Estimated by a model fitted to DFT

Task: estimate the ML-HSE06 result for the nearest-neighbour configuration of K occupying one Al site and Hf substituting for Al in rhombohedral perovskite LaAlO3.
Answer: complex binding energy for total charge +3 -0.1 eV